Task: estimate the ML-r2SCAN result for U2PN3 (Cmce).
Answer: mean phonon frequency 321 cm-1

Q: What does ML-r²SCAN shifted to the HSE06 gap give for SrMgAg4PtF12 (P1)?
A: The Abbe number is 28.9.

Q: What does ML-r²SCAN+rVV10 shifted to the HSE06 gap give for CaY2Se4 (Pnma)?
A: The birefringence at long wavelengths is 0.055.

Q: What does ML-r2SCAN give for Ti2B3 (Cmcm)?
A: The reflectance (650 nm) is 51.0 %.